1. P-62m TaN(11-20) on I4/mcm Ba3TiS5(001): ML-r2SCAN+rVV10 with HSE06 band edges (remark: this method failed a lab check) electron injection barrier 1.3 eV
2. fcc Ag(100) contact on orthorhombic Si2N2O(110): ML-r2SCAN+rVV10 with HSE06 band edges (remark: this method failed a lab check) electron injection barrier 4.2 eV
3. hexagonal WN(0001) contact on α-SeO2(100): ML-r2SCAN+rVV10 with HSE06 band edges (remark: this method failed a lab check) electron injection barrier 2.6 eV
4. CsCl-type TbZn(110) contact on cubic InAs(110): ML-r2SCAN+rVV10 with HSE06 band edges (remark: this method failed a lab check; 4f levels left out) electron injection barrier -0.5 eV